Formula, Symmetry, Functional, Distance to the next valence band of its spin [eV]
monoclinic Ba6Mg2Nb3V5O22, P2_1/c, ML-r2SCAN+U, 0.007